Estimates for ideal, clean interfaces

{"compound": "hexagonal vanadium aluminum carbide (0001)/hexagonal niobium diboride (10-11) stack", "method": "ML-r2SCAN+rVV10", "work of separation [J/m²]": 4.53}
{"compound": "I4/mmm Ba3In2O6(001) on P-43m Cu3TaTe4(100)", "method": "ML-r2SCAN+rVV10", "work of separation [J/m²]": 0.74}
{"compound": "Pnma CoB(110) on Im-3m Ta(110)", "method": "ML-r2SCAN+rVV10", "work of separation [J/m²]": 5.64}
{"compound": "B2 HoRh(110)/chalcopyrite silver gallium telluride (101) stack", "method": "ML-r2SCAN+rVV10", "remark": "this method failed a lab check: work of separation", "work of separation [J/m²]": 1.78}